Machine-learning estimates for possibly hypothetical materials:

We ran ML-HSE06 on Mn on Ga's site in AgCd2GaS4 [I-42m] (remark: further charges may be stable) and found that its transition level above valence band (0/-1) is 0.62 eV.
When Ni replacing Sb (Ni_{Sb}) in LaSb3O9 [Cmcm] is calculated with ML-HSE06 (remark: further charges may be stable), the transition level above valence band (0/-1) is 1.13 eV.
When Ga replacing Ge (Ga_{Ge}) in germanium oxide [P42/mnm] is calculated with ML-PBE0 (remark: further charges may be stable), the transition level above valence band (0/-1) is 0.70 eV.
We ran ML-r2SCAN with HSE06 band edges on Be on In's site in SrGaInS4 [P4/nbm] (remark: further charges may be stable) and found that its transition level above valence band (0/-1) is 0.80 eV.
We ran ML-r2SCAN with HSE06 band edges on Ta replacing W (Ta_{W}) in magnesium tungsten oxide [P2/c] (remark: further charges may be stable) and found that its transition level above valence band (0/-1) is 1.16 eV.
When Si replacing B (Si_{B}) in yttrium aluminum borate [R32] is calculated with ML-r2SCAN with HSE06 band edges (remark: further charges may be stable), the transition level above valence band (0/-1) is 5.48 eV.
We ran ML-HSE06 on antisite Bi on the W sublattice (Bi_{W}) in Br5BiW4O16 [C2/c] (remark: further charges may be stable) and found that its transition level above valence band (0/-1) is 0.77 eV.
We ran ML-r2SCAN with HSE06 band edges on antisite In on the W sublattice (In_{W}) in LiInW3O8 [P3m1] (remark: further charges may be stable) and found that its transition level above valence band (0/-1) is 1.81 eV.
We ran ML-r2SCAN+rVV10 with HSE06 band edges on As replacing Te (As_{Te}) in K2YNpTe4 [P2/m] (remark: further charges may be stable) and found that its transition level above valence band (0/-1) is 0.26 eV.
When Zn replacing Ni (Zn_{Ni}) in SrNiO2 [Cmcm] is calculated with ML-r2SCAN with HSE06 band edges (remark: further charges may be stable), the transition level above valence band (0/-1) is 1.90 eV.
When Ni replacing Cu (Ni_{Cu}) in copper vanadium selenide [P-43m] is calculated with ML-r2SCAN with HSE06 band edges (remark: further charges may be stable), the transition level above valence band (0/-1) is 1.16 eV.
When P on O's site in BaMoO4 [I41/a] is calculated with ML-r2SCAN with HSE06 band edges (remark: further charges may be stable), the transition level above valence band (0/-1) is 3.67 eV.
We ran ML-r2SCAN with HSE06 band edges on a missing Si atom (v_{Si}) in Y3SiN4F [I4/mcm] (remark: further charges may be stable) and found that its transition level above valence band (0/-1) is 1.75 eV.
We ran ML-HSE06 on Ge replacing As (Ge_{As}) in ordered GaAs0.25P0.75 [P-43m] (remark: further charges may be stable) and found that its transition level above valence band (0/-1) is 0.18 eV.
When N replacing O (N_{O}) in Ba4Ge3O10 [P2/c] is calculated with ML-HSE06 (remark: further charges may be stable), the transition level above valence band (0/-1) is 2.04 eV.
When F replacing P (F_{P}) in magnesium silicon diphosphide [Pna21] is calculated with ML-HSE06 (remark: further charges may be stable), the transition level above valence band (0/-1) is 1.99 eV.